# Estimates from a network trained on simulations (not first-principles results)

Calculations on the Ca5Ge3/aluminum arsenide (001) interface with ML-r²SCAN yield a specific interfacial energy of -0.38 J m⁻².

With ML-r²SCAN, we obtain for the platinum monogermanide/AlGaSb2 (110) interface a specific interfacial energy of 0.19 J m⁻².

Calculations on the scandium monoselenide/F-terminated diamond (100) interface with ML-r²SCAN yield a specific interfacial energy of -3.49 J m⁻².

With ML-r²SCAN, we obtain for WIr on AlP(110) a specific interfacial energy of 1.18 J m⁻².

With ML-r²SCAN, we obtain for the niobium diboride/Cd2SeTe (110) interface a specific interfacial energy of 1.28 J m⁻².

With ML-r²SCAN, we obtain for YRh on 3C-SiC(001) a specific interfacial energy of 1.12 J m⁻².

Calculations on the scandium monoselenide/indium arsenide (100) interface with ML-r²SCAN yield a specific interfacial energy of 0.03 J m⁻².

With ML-r²SCAN, we obtain for ScPd on 4H-SiC(0001) a specific interfacial energy of 1.49 J m⁻².

Calculations on the nickel monoaluminide/InAlP2 (110) interface with ML-r²SCAN yield a specific interfacial energy of 1.24 J m⁻².

Calculations on Ti2Ga on Si(001), with segregated Al with ML-r²SCAN yield a specific interfacial energy of 0.42 J m⁻².

With ML-r²SCAN, we obtain for the yttrium arsenide/Ga2AsP (110) interface a specific interfacial energy of 0.77 J m⁻².

Calculations on YPt3 on BeTe(001) with ML-r²SCAN yield a specific interfacial energy of 0.23 J m⁻².